crystal & symmetry & case & functional & remark & result \\
\hline
Mg₂VN₃ & #36 & vanadium vacancy defect, in the growth that favours it most & ML-r²SCAN with HSE06 band edges & further charges may be stable & formation energy with Fermi level in mid gap 6.2 eV \\
CsErCdTe₃ & #63 & substitutional fluorine on the tellurium site, in the growth that favours it most & ML-r²SCAN+rVV10 with HSE06 band edges & further charges may be stable & formation energy with Fermi level in mid gap 1.6 eV \\
Ga₆Al₇Sb₁₃ & #146 & interstitial cadmium & an ML model of the study of a defect (r²SCAN+rVV10, against HSE06's band edges) & further charges may be stable & defect's formation energy in mid-gap, under the growth that favours it 2.1 eV \\
Mg₂HfO₄ & #12 & substitutional gold on the magnesium site, in the growth that favours it most & ML-r²SCAN with HSE06 band edges & further charges may be stable & formation energy with Fermi level in mid gap 1.7 eV \\
Be₂GeSiAs₄ & #7 & interstitial hydrogen & an ML model of the study of a defect (r²SCAN, against HSE06's band edges) & further charges may be stable & defect's formation energy in mid-gap, under the growth that favours it 2.1 eV \\
LiUVO₆ & #161 & lithium vacancy defect, in the growth that favours it most & ML-r²SCAN with HSE06 band edges & further charges may be stable & formation energy with Fermi level in mid gap 1.2 eV \\
Ge4Se3S & Pmn21 & N on S's site & an ML model of the study of a defect (r²SCAN, against HSE06's band edges) & further charges may be stable & defect's formation energy in mid-gap, under the growth that favours it 1.6 eV \\
BeInAl₂AsSe₃S & #1 & substitutional phosphorus on the selenium site & an ML model of the study of a defect (r²SCAN, against HSE06's band edges, with one trapped carrier's self-interaction removed) & further charges may be stable & defect's formation energy in mid-gap, under the growth that favours it 0.8 eV \\
Be2SnGeAs4 & I-4 & Te on As's site, in the growth that favours it most & ML-r²SCAN with HSE06 band edges & further charges may be stable & formation energy with Fermi level in mid gap 1.1 eV \\
Bi₂AsS₂ & #12 & substitutional nitrogen on the sulfur site, in the growth that favours it most & ML-r²SCAN+rVV10 with HSE06 band edges & further charges may be stable & formation energy with Fermi level in mid gap 2.5 eV \\
Rb₆LiCa₂VO₈ & #43 & calcium vacancy defect, in the growth that favours it most & ML-r²SCAN with HSE06 band edges & further charges may be stable & formation energy with Fermi level in mid gap 1.5 eV \\
LaTeI & #59 & interstitial nickel & an ML model of the study of a defect (r²SCAN+rVV10, against HSE06's band edges) & further charges may be stable & defect's formation energy in mid-gap, under the growth that favours it 1.4 eV \\
Mg₂TeSe & #160 & substitutional nitrogen on the tellurium site & an ML model of the study of a defect (r²SCAN+rVV10, against HSE06's band edges, with one trapped carrier's self-interaction removed) & further charges may be stable & defect's formation energy in mid-gap, under the growth that favours it 1.4 eV \\
BaLa₂ZnO₅ & #140 & substitutional fluorine on the oxygen site, in the growth that favours it most & ML-r²SCAN with HSE06 band edges & further charges may be stable & formation energy with Fermi level in mid gap 0.0 eV \\
MgIn₂SnO₆ & #54 & substitutional nickel on the indium site, in the growth that favours it most & ML-r²SCAN with HSE06 band edges & further charges may be stable & formation energy with Fermi level in mid gap 1.1 eV \\
Li5YO4 & P2/m & Cu on Y's site & an ML model of the study of a defect (r²SCAN, against HSE06's band edges) & further charges may be stable & defect's formation energy in mid-gap, under the growth that favours it 0.5 eV \\
SiP₂O₇ & #176 & substitutional fluorine on the oxygen site, in the growth that favours it most & ML-r²SCAN with HSE06 band edges & further charges may be stable & formation energy with Fermi level in mid gap 1.4 eV \\
Sr2ZnN2 & I4/mmm & La on Sr's site, in the growth that favours it most & ML-r²SCAN with HSE06 band edges & further charges may be stable & formation energy with Fermi level in mid gap -0.3 eV \\
Mg₂BiI & #122 & interstitial nickel & an ML model of the study of a defect (r²SCAN+rVV10, against HSE06's band edges) & further charges may be stable & defect's formation energy in mid-gap, under the growth that favours it 2.2 eV \\
MgSnP2 & I-42d & V on Mg's site, in the growth that favours it most & ML-r²SCAN with HSE06 band edges & further charges may be stable & formation energy with Fermi level in mid gap 1.5 eV \\
Mg₂ZnS₃ & #9 & interstitial hydrogen, in the growth that favours it most & ML-r²SCAN with HSE06 band edges & further charges may be stable & formation energy with Fermi level in mid gap 1.9 eV \\
Mg₃BeO₄ & #121 & oxygen-on-magnesium antisite defect, in the growth that favours it most & ML-r²SCAN with HSE06 band edges & further charges may be stable & formation energy with Fermi level in mid gap 4.0 eV \\
VCuO₂ & #166 & substitutional palladium on the oxygen site & an ML model of the study of a defect (r²SCAN, against HSE06's band edges, with one trapped carrier's self-interaction removed) & further charges may be stable & defect's formation energy in mid-gap, under the growth that favours it 3.8 eV \\
ScSb₃Te₆ & #166 & substitutional germanium on the antimony site & an ML model of the study of a defect (r²SCAN+rVV10, against HSE06's band edges) & further charges may be stable & defect's formation energy in mid-gap, under the growth that favours it -0.1 eV \\